Learned estimates of DFT results for known or invented materials (not simulated directly)

* Sr2PuO2Cl4 [C2/m]: ML-r2SCAN+rVV10 and HSE06 max. polar LO freq. 689 1/cm
* Mg<sub>2</sub>TaAlBi<sub>4</sub>O<sub>12</sub> [P-1, triclinic]: ML-r2SCAN shifted to the HSE06 gap Abbe value 21
* SiC (110) (F-43m) contacted by Sc<sub>3</sub>InN (111): ML-r2SCAN+rVV10 with HSE06 band edges (remark: this method failed a lab check) φ<sub>Bp</sub> 1.8 eV
* VSbO<sub>2</sub> [C2/m, monoclinic]: ML-r2SCAN+U single-crystal elastic constant C44 37 GPa
* Ge<sub>2</sub>RuAl [Immm, orthorhombic]: ML-r2SCAN meta-GGA spectral reflectance R(λ) at 550 nm 46 %
* CuNi<sub>8</sub>Sn<sub>2</sub>Ge<sub>9</sub> [P-6m2, hexagonal]: ML-r2SCAN meta-GGA interband ε<sub>2</sub> at 1.25 eV 29
* Ba3Al10SiO20 [C2/m]: ML-r2SCAN shifted to the HSE06 gap direct optical absorption onset E<sub>onset</sub> at 10 μm⁻¹ 7.8 eV
* Na5Ca3PuNb3S24 [C2/m]: ML-r2SCAN+rVV10 and r2SCAN single-crystal elastic constant C11 52 GPa